{"compound": "hexagonal Hf (0001) with a hexagonal InGaO₃ (0001) overlayer", "method": "ML-r2SCAN+rVV10", "remark": "this method failed a lab check", "ideal work of separation [J m⁻²]": 4.5}
{"compound": "P63/mmc Zr2InN(0001) on Fm-3m Rh2P(100), fit 4", "method": "ML-r2SCAN+rVV10", "remark": "this method failed a lab check", "ideal work of separation [J m⁻²]": 5.6}